Ta3B4/InGaAs2 (110) interface; ML-r²SCAN; specific interfacial energy 1.70 J m⁻²
MgCu2 on Ga2AsSb(110); ML-r²SCAN; specific interfacial energy 0.50 J m⁻²
LaZn4/Ge (001) interface; ML-r²SCAN; specific interfacial energy 0.13 J m⁻²
WIr/GaSb (110) interface; ML-r²SCAN; specific interfacial energy 1.03 J m⁻²
La2Sn5/Si (001) interface; ML-r²SCAN; specific interfacial energy 0.59 J m⁻²
NiSi2/β-Ga2O3 (100) interface; ML-r²SCAN; specific interfacial energy 0.50 J m⁻²
ErSb/GaN (0001) interface; ML-r²SCAN; specific interfacial energy 0.54 J m⁻²
NbB2/ZnO (10-10) interface; ML-r²SCAN; specific interfacial energy 0.77 J m⁻²